Estimated by a model fitted to DFT

{"compound": "MgO", "system": "defect pair of a Br atom occupying an O lattice site and a Cl atom occupying an O lattice site", "method": "surrogate DFT-HSE06", "remark": "shallow levels aren't counted", "transition level below conduction band (+2/0) [eV]": 0.6}
{"compound": "monoclinic HfO2", "space_group": "P21/c", "system": "defect pair of an In atom occupying a Hf lattice site and a Li atom occupying a Hf lattice site", "method": "ML-estimated DFT-HSE06", "remark": "shallow levels aren't counted", "transition level below conduction band (-1/-2) [eV]": 4.28}